ML estimates for known or invented materials (not calculations).

magnesium lead fluoride (MgPbF$_6$) (R-3) by ML-r²SCAN (remark: without LO-TO splitting) -> top zone-centre optical mode 557 cm⁻¹
DyAsSe (Amm2) by ML-r2SCAN+rVV10 (remark: without LO-TO splitting) -> top zone-centre optical mode 220 cm⁻¹
CdAg$_2$SiS$_4$ (Pna2$_1$) by ML-r²SCAN (remark: without LO-TO splitting) -> top zone-centre optical mode 520 cm⁻¹
magnesium manganese oxide (Mg$_3$Mn$_2$O$_6$) (C2/m) by ML-r2SCAN+U (remark: without LO-TO splitting) -> top zone-centre optical mode 635 cm⁻¹